These calculated values have been blurred a little, so none is exact

approximate DFT-HSE06 gives La on Hf's site next to W on Hf's site in monoclinic HfO2 in P21/c an E$_{b}$ ($\mathrm{La_{Hf}}$ (q = -1) + $\mathrm{W_{Hf}}$ (q = 0) → ($\mathrm{La_{Hf}}$-$\mathrm{W_{Hf}}$) (q = -1), isolated defects minus complex) of 0.38 eV.